These calculated values have been blurred a little, so none is exact

Compound; Symmetry; System; Theory; Remark; Result
2H-WS2; P63/mmc; substitutional Mo on the W site as a nearest neighbour of a single C atom replacing S; approximate HSE06; -; binding energy (positive if they attract) (C_S(0) + Mo_W(0) → C_S–Mo_W(0)) 0.01 eV
corundum (Al2O3); -; Si replacing an Al atom beside C substituting for Al; approximate HSE06; "C_Al–Si_Al(-3) has rearranged away from the named sites; the host may rearrange around C_Al–Si_Al(-3); the host may rearrange around C_Al(-3)"; defect-pair binding energy for C_Al(-3) + Si_Al(0) → C_Al–Si_Al(-3) 4 eV